{"compound": "InGa2P3", "space_group": "Imm2", "system": "at T = 300 K", "method": "ML-r2SCAN meta-GGA", "constant-volume heat capacity [MJ/(m³ K)]": 1.66}
{"compound": "Zr2PON", "space_group": "Pnma", "system": "at 300 K", "method": "ML-r2SCAN meta-GGA", "constant-volume heat capacity [MJ/(m³ K)]": 2.31}
{"compound": "Fr4CaP2S8", "space_group": "Ibam", "system": "at T = 300 K", "method": "ML-r2SCAN+rVV10", "constant-volume heat capacity [MJ/(m³ K)]": 1.20}
{"compound": "Cu2Pd2O3", "space_group": "I41/amd", "system": "at T = 300 K", "method": "ML-r2SCAN+U", "constant-volume heat capacity [MJ/(m³ K)]": 2.62}
{"compound": "ZnHVO3", "space_group": "R-3", "system": "at T = 300 K", "method": "ML-r2SCAN meta-GGA", "constant-volume heat capacity [MJ/(m³ K)]": 2.52}
{"compound": "Ti3GeO8", "space_group": "P2", "system": "at T = 300 K", "method": "ML-r2SCAN meta-GGA", "constant-volume heat capacity [MJ/(m³ K)]": 3.02}
{"compound": "Mg4Ga6O12S", "space_group": "I-43m", "system": "at T = 300 K", "method": "ML-r2SCAN meta-GGA", "constant-volume heat capacity [MJ/(m³ K)]": 2.17}
{"compound": "CdBeO2", "space_group": "Pna21", "system": "at T = 300 K", "method": "ML-r2SCAN meta-GGA", "constant-volume heat capacity [MJ/(m³ K)]": 2.75}
{"compound": "Ca2GeO(PO4)2", "space_group": "Pmn21", "system": "at T = 300 K", "method": "ML-r2SCAN meta-GGA", "constant-volume heat capacity [MJ/(m³ K)]": 2.28}
{"compound": "Be2SiGe2Sb2As3", "space_group": "Cm", "system": "at T = 300 K", "method": "ML-r2SCAN+rVV10", "constant-volume heat capacity [MJ/(m³ K)]": 1.64}
{"compound": "Sr2CaTe3", "space_group": "Immm", "system": "at 300 K", "method": "ML-r2SCAN+rVV10", "constant-volume heat capacity [MJ/(m³ K)]": 1.14}
{"compound": "TiN2", "space_group": "Pm", "system": "at 300 K", "method": "ML-r2SCAN meta-GGA", "constant-volume heat capacity [MJ/(m³ K)]": 2.96}